SnRu2Zr3Y2Te(001) slab (P4/nmm, tetragonal) | ML-r²SCAN | WF 3.7 eV
Zr2Cu2Ag intermetallic (P4/mbm, tetragonal), (201) surface plane | ML-r²SCAN | WF 3.9 eV